Learned estimates of DFT results for real and hypothetical materials:

## SrNi(SeO4)2 [R-3], strontium vacancy migration, ion charge: 2, path: the easiest
ML-HSE06 on a learned potential's paths results
migration energy ΔE_m: 2.40 eV

## RhTe [P63/mmc], Rh migration by the interstitial mechanism, path: the easiest
ML-r²SCAN on a learned potential's paths results
migration energy ΔE_m: 0.79 eV

## La3Zr12Zn6In17Ga4 [P3m1], indium vacancy migration, path: the easiest
ML-r²SCAN on a learned potential's paths results
migration energy ΔE_m: 0.93 eV

## ScTi4N4 [P2/c], N migration by the vacancy mechanism, path: the easiest
ML-r²SCAN on a learned potential's paths results
migration energy ΔE_m: 3.48 eV

## Sr2Zr7CuPdPtO22 [P3], oxygen vacancy migration, ion charge: -2, path: the easiest
ML-r²SCAN on a learned potential's paths results
migration energy ΔE_m: 0.91 eV

## lanthanum gallium oxide (La4Ga6O15) [Ima2], diffusion of interstitial gallium, ion charge: 2, path: the easiest
ML-r²SCAN on a learned potential's paths results
migration energy ΔE_m: 0.85 eV

## FeSi2 [P6222], Si migration by the vacancy mechanism, path: the easiest
ML-r²SCAN on a learned potential's paths results
migration energy ΔE_m: 0.56 eV

## intermetallic TbSc2 [P6/mmm], diffusion of interstitial scandium, path: the easiest
ML-r²SCAN on a learned potential's paths results
migration energy ΔE_m: 0.32 eV

## silver nickel chromium fluoride (Ag2NiCrF7) [Imm2], silver vacancy migration, ion charge: 1, path: the easiest
ML-HSE06 on a learned potential's paths results
migration energy ΔE_m: 0.17 eV

## Sr2AlTaO6 [Fm-3m], Sr migration by the vacancy mechanism, charge: 2, path: the easiest
ML-r²SCAN on a learned potential's paths results
migration energy ΔE_m: 4.36 eV

## PmScSiO5 [P2_12_12_1], diffusion of interstitial silicon, ion charge: 2, path: the easiest
ML-r²SCAN on a learned potential's paths results
migration energy ΔE_m: 1.01 eV

## GeCuO2 [Cmcm], germanium vacancy migration, ion charge: 2, path: the easiest
ML-r²SCAN on a learned potential's paths results
migration energy ΔE_m: 1.02 eV

## BaGeO3 (barium metagermanate) [P4mm], diffusion of interstitial barium, ion charge: 2, path: the easiest
ML-r²SCAN on a learned potential's paths results
migration energy ΔE_m: 0.40 eV

## technetium silicide (TcSi2) [P-1], silicon vacancy migration, path: the easiest
ML-r²SCAN on a learned potential's paths results
migration energy ΔE_m: 0.49 eV

## GeIr2Se5 [P2/m], Se migration by the vacancy mechanism, charge: -2, path: the easiest
ML-r²SCAN on a learned potential's paths results
migration energy ΔE_m: 1.91 eV

## MgGe6Te9O [P6_3mc], diffusion of interstitial oxygen, path: the easiest
ML-r²SCAN+rVV10 on a learned potential's paths results
migration energy ΔE_m: 0.89 eV

## intermetallic Ba5Au6 [Cmmm], barium vacancy migration, path: the easiest
ML-r²SCAN on a learned potential's paths results
migration energy ΔE_m: 0.78 eV

## MgS [F-43m], Mg migration by the vacancy mechanism, charge: 2, path: the easiest
ML-HSE06 on a learned potential's paths results
migration energy ΔE_m: 0.83 eV

## calcium titanium oxide (Ca3Ti2O7) [Imm2], titanium vacancy migration, ion charge: 2, path: the easiest
ML-r²SCAN on a learned potential's paths results
migration energy ΔE_m: 2.21 eV

## GaSbS3 [Pnma], diffusion of interstitial gallium, ion charge: 3, path: the easiest
ML-r²SCAN+rVV10 on a learned potential's paths results
migration energy ΔE_m: 0.60 eV

## cobalt beryllium carbide (Co20Be3C6) [Fm-3m], cobalt vacancy migration, path: the easiest
ML-r²SCAN on a learned potential's paths results
migration energy ΔE_m: 1.77 eV

## TaCr2SbO10 [C2/c], antimony vacancy migration, ion charge: 2, path: the easiest
ML-HSE06 on a learned potential's paths results
migration energy ΔE_m: 2.20 eV

## ZrSe3 (zirconium triselenide) [P2_1/m], diffusion of interstitial zirconium, ion charge: 2, path: the easiest
ML-r²SCAN on a learned potential's paths results
migration energy ΔE_m: 1.32 eV

## intermetallic NbOs3 [Pm-3m], osmium vacancy migration, path: the easiest
ML-r²SCAN on a learned potential's paths results
migration energy ΔE_m: 2.07 eV